Approximate values: calculated results with some random noise added.

Going by approximate HSE06, the binding energy E_b (neutral defects, energy released on pairing) for Mg on Hf's site next to Ti on Hf's site in HfZrO4 (Pc, an ordered alloy) (remark: the host may rearrange around Mg_Hf(0)) should be 0.1 eV.
In approximate r2SCAN, the E_seg (relative to bulk AlN) associated with H as an interstitial at the interface of AlN on GaN(0001) (2.85×10¹⁴ per cm²) is about 0.01 eV.
Entry for the Ga0.3125Al0.6875N/Al0.9375In0.0625N interface, (0001) orientation, at the in-plane lattice constant of AlN: approximate HSE06 + SOC conduction band lineup (In0.0625Al0.9375N measured from Al0.6875Ga0.3125N) = about -0.03 eV.
The approximate r2SCAN result for the segregation free energy at grain boundaries (ΔF_seg) of La-doped Pt at 900 K is -1.33 eV.
Note on a tantalum–sulfur defect pair (Ta_{Hf}–S_{O}) in monoclinic hafnium(IV) oxide (P2_1/c) (remark: the host may rearrange around S_O–Ta_Hf(+7); S_O–Ta_Hf(+7) may not be converged; the host may rearrange around S_O(+6); S_O(+6) may not be converged; a level of S_O–Ta_Hf may be missing): binding energy E_b (S_{O}^+6 + Ta_{Hf}^+1 -> (S_{O}–Ta_{Hf})^+7, energy released on pairing) with approximate r2SCAN is about -0.90 eV.
As for Cu as an interstitial at the interface of Si0.75Ge0.25 on Si(001) (0.84×10¹⁴ per cm²) (remark: the alloy is an ordered stand-in), the ΔE_seg (bulk Si → interface) with approximate r2SCAN comes out at about 0.03 eV.
When Ge on Ga's site next to Sn on Ga's site in wurtzite GaN (P63mc) is treated with approximate r2SCAN, the lowest total energy found for defects 4.5 Å apart minus that of the nearest pair in the +2 charge state is -0.01 eV.
With the approximate r2SCAN+rVV10 with HSE06 band edges functional, the valence band lineup (GaAs measured from Cu2ZnSnSe4) for cubic GaAs (100) grown on tetragonal Cu2ZnSnSe4 (100) works out to about -0.55 eV.
Applied to N migration by the interstitial mechanism in GaSb (F-43m, zinc-blende, charge -1) (remark: r2SCAN's barrier changed by -0.35 eV from the smaller supercell to the larger, so it may not be converged in the cell's size; The final single points moved r2SCAN's barrier by +0.31 eV, so it depends on the k-points, or on which electronic state a run finds), approximate HSE06 gives the migration barrier in all three dimensions as 1.7 eV.
What does approximate r2SCAN+rVV10 with HSE06 band edges give for the Schottky barrier to the conduction band of 1L-SnS2 in contact with Sn (100) (remark: this method failed a lab check: a barrier's change between two contacts, against spectra)? 0.13 eV.
The E_seg,min obtained with approximate r2SCAN for Mg-doped Co at 400 K is about -0.81 eV.
We consider an interfacial Se_Ge or Se_Si defect in the Si0.5Ge0.5/Si(110) heterostructure (1.19×10¹⁴ atoms/cm²) (remark: the alloy is an ordered stand-in), for which the approximate HSE06 E_seg (relative to bulk Si0.5Ge0.5) is 0.0 eV.
